# Surrogate-model predictions for possibly hypothetical materials (not first-principles results)

With ML-HSE06 + spin-orbit coupling, we obtain for In0.25Ga0.75Sb/Al0.5Ga0.5As0.4375Sb0.5625 on GaSb(001) (remark: this method failed a lab check) a conduction band lineup (second layer measured from the first layer) of 0.2 eV.